Q: What does an ML model of the study of adsorption in HSE06+D4 (starting from r2SCAN+rVV10's structures) give for the (10-13) surface of Hf5LaN6 (space group P3m1, no. 156)?
A: The adsorption energy of CO by HSE06+D4 is -2.06 eV.